Estimated by a model fitted to DFT

According to surrogate r2SCAN+rVV10, a sodium fluoride (100) (Fm-3m)/bismuth vanadate (010) (Pbcn) junction has a work of separation of 0.34 J/m². According to surrogate r2SCAN+rVV10, a tetrapalladium sulfide (100) (P-42$_{1}$c)/molybdenum mononitride (10-11) (P6$_{3}$mc) junction has a work of separation of 3.09 J/m². According to surrogate r2SCAN+rVV10, a PrHg(111) (Pm-3m)/NdCd(111) (Pm-3m) junction has a work of separation of 2.55 J/m². At the surrogate r2SCAN+rVV10 level, a CuAu(001) (P4/mmm)/diplatinum silicide (112) (I4/mmm) junction shows a work of separation of 3.25 J/m².